Estimates, from a fitted model

> what's the room-temperature ML-estimated static dielectric constant of Ti0.25Zr0.25Hf0.25Sn0.25S0.06O1.94?
27.0

> what's the room-temperature ML-estimated static dielectric constant of Sr2TeMoO7?
10.6